These calculated values have been blurred a little, so none is exact

La on Hf's site next to interstitial Cu in monoclinic HfO2 (P21/c) was studied in approximate hybrid DFT (HSE06), where its transition level above valence band (0/-2) equals 5.35 eV.